Rough figures, taken from calculations and perturbed at random

crystal, symmetry, case, theory, remark, result
monoclinic HfO2, P21/c, La on Hf's site next to Ta on Hf's site, approximate HSE06 hybrid DFT, -, (−/2−) double acceptor level above the valence band 5.46 eV
4H-SiC, -, (Cl_C–Cᵢ) defect complex, approximate HSE06 hybrid DFT, Cl_C–C_i(0) has rearranged away from the named sites, E_bind for neutral pair from neutral constituents (energy released on pairing) 3.94 eV